Surrogate-model predictions for real and hypothetical materials:

MnPdAl (Pnma)
functional: ML-r²SCAN
log moment slope with log volume: 0.42

C15H9AuO4 (P-1)
functional: ML-r2SCAN+rVV10
distance to the next valence band: 0.106 eV

MgZrBi (P4/nmm)
functional: ML-r²SCAN
cohesive energy with spin-orbit coupling: 3.37 eV/atom

LaNi2In2 (I4/mmm)
functional: ML-r²SCAN
states at Fermi level: 0.76 per eV per atom

C4H8CrO5 (C2/c)
functional: ML-r2SCAN+U+rVV10
distance to the next conduction band of its spin: 0.00 eV

barium tetragermanate (BaGe4O9) (Pmmn), V_Ba, in the growth that favours it most
functional: ML-r2SCAN with HSE06 band edges
remark: further charges may be stable
formation energy with Fermi level at valence band top (charge -1): 5.61 eV

Sr4InAsO10 (Pc)
functional: ML-r2SCAN shifted to the HSE06 gap
Abbe number: 44.5

Y4Tm2SO12 (R-3)
functional: ML-r²SCAN
strongest infrared line: 412 cm-1

AuCrTeSe3 (Cmcm)
functional: ML-r²SCAN
spin polarisation of current: 1 %

LiAl6Ir4Rh (Im-3m)
functional: ML-r²SCAN
largest atomic moment: 0.168 μB

Sc2SiO (R-3m)
functional: ML-r²SCAN
vibrational free energy (600 K): -80 meV/atom

Th2PC (P6_3/mmc)
functional: ML-r²SCAN
density: 9.4 g/cm³

a-Zn–Si–W–O (22 at.% Zn, 12.9 at.% Si, 4.3 at.% W and 60.8 at.% O)
functional: ML-r2SCAN+rVV10
remark: a learned potential made the glass
mean bond length: 1.853 Å

Mg9MnPd2O18 (Cmmm)
functional: ML-r²SCAN
cohesive energy: 4.64 eV/atom

C3H5NO3 (P2_1/c)
functional: ML-r2SCAN+rVV10
Young's modulus: 26.9 GPa

Ta2Mo3O14 (Cm)
functional: ML-r2SCAN+rVV10
density: 5.36 g/cm³

HfFe2Al5 (Cm)
functional: ML-r²SCAN
resistivity times mean free path: 24.1 ×10⁻¹⁶ Ω m²

Th3B2N3 (P2/m)
functional: ML-r²SCAN
estimated band gap with spin-orbit coupling: 0.00 eV

CoFe4Si3 (I4/mmm)
functional: ML-r²SCAN
volume: 10.5 Å³/atom

Pd48BP15 (Cm)
functional: ML-r²SCAN
interband ε2 (2 eV): 16.4

RhCo5 (I4/mcm)
functional: ML-r²SCAN
elastic constant (C12): 156 GPa

AcPtSbO6 (P312)
functional: ML-r²SCAN
highest phonon frequency: 683 cm-1

Hf3MoIr2 (P6_3/mmc)
functional: ML-r²SCAN
Young's modulus: 226 GPa

MgNi15Ge4 (P-3)
functional: ML-r²SCAN
reflectance (633 nm): 66.6 %